Machine-learning estimates, not calculations

According to estimated r2SCAN+rVV10, Fm-3m Ag(100) on Pm-3m TmAu(110) has a work of separation of 2.28 J/m². According to estimated r2SCAN+rVV10, cubic SrCl2 (111) on top of orthorhombic Ag2BaSnSe4 (010) has a work of separation of 0.22 J/m².